barium magnesium selenide BaMgSe4 in P4/nbm, no. 125
functional: ML-r2SCAN+rVV10 shifted to the HSE06 gap
direct absorption at 589 nm: 0.0 per μm